Estimates, from a fitted model

For each compound: ML-estimated lattice component of the thermal conductivity [W/(m K)]; ML-estimated thermal conductivity κ [W/(m K)]; ML-estimated heat of formation [eV per atom]
MgSb2Te: 1.62 1.80 -0.44
GaNiS: 6.6 10.9 -0.61
HfTe3Ti: 2.45 1.55 -0.90
Ag3GeP7: 1.74 1.56 -0.09
Cu2GeMgSe4 (I-42m): 2.49 2.21 -0.59
KMg4P3 (R-3m): 3.07 4.45 -0.82
As7Ho2Rh12: 2.49 5.7 -0.72
MnSi0.94Ge0.06 (P2_13): 8.1 7.1 -0.33
ReTeSe: 10.1 6.6 -0.33
EuNi10As6 (Cmce): 2.54 7.1 -0.46
BiCdK: 1.02 1.34 -0.36
As5Ba3In3: 1.09 1.32 -0.85